Formula; Space group; Case; Theory; Result
Sb₂TiSe₃; #12; (20-1) face; ML-r2SCAN meta-GGA; r²SCAN adsorption energy of F -0.59 eV
ZnIn₂GeN₄; #7; (010) face; an ML model of the study of adsorption in HSE06+D4 (starting from r²SCAN's structures); ΔE_ads of H (HSE06-D4) -1.15 eV
CdGeP₂; #122; (110) face; an ML model of the study of adsorption in HSE06 (starting from r²SCAN+rVV10's structures); E_ads(H) from HSE06 -0.19 eV
Ni2AlZn2; P4/mmm; (201) surface; ML-RPBE; ΔE_ads(CH₃) at the RPBE level 0.89 eV